Estimates, from a fitted model

# ML-estimated band gap E_g [eV]; ML-estimated shear modulus G [GPa]; ML-estimated bulk modulus [GPa]; ML-estimated atomic volume [Å³]
In$_2$Se$_{1.5}$Te$_{1.5}$ | 1.34, 12, 24.6, 33
Cu2HgPbO4 | 1.37, 23, 58, 14.4
Cd$_{0.57}$Zn$_{0.43}$S | 2.82, 23, 66, 23
CoBi$_{25}$O$_{39}$ | 2.70, 29, 59, 16.3
ZnAgAs (F$\bar{4}$3m) | 0.46, 27, 76, 18.7
FeNdSnO4 | 1.67, 54, 128, 13.3
CdF (cadmium monofluoride) | 2.41, 20, 60, 16.3
CdInSbO | 0.45, 19, 62, 22
ScGaNi2Te5 | 0.25, 21, 44.3, 25
Sr3Sc2Cu2Te0.03S1.97O5 | 3.10, 47, 97, 15.4
YCd$_3$P$_3$ | 1.08, 35, 64, 23
EuMgSiS4 | 2.65, 25, 47.7, 23
CsGdCr$_2$CdS$_6$ | 1.48, 28, 51, 23
BaCu$_{1.8}$Ag$_{0.2}$SiSe$_4$ | 2.51, 23, 54, 24
Cd0.81Zn0.5S0.5Se0.19 | 1.44, 22, 54, 23
Ni$_{0.92}$Zn$_{0.08}$MoO$_4$ | 2.07, 46, 116, 12.0